{"compound": "AuCu₄GaPRh₂", "space_group": "No. 164", "method": "ML-r²SCAN", "bare plasma frequency ω_pl [eV]": 4.90}
{"compound": "Sc₃Si₅ contact to AlN (0001)", "method": "ML-r²SCAN with HSE06 band edges", "remark": "this method failed a lab check", "Schottky barrier Φ_n [eV]": 2.65}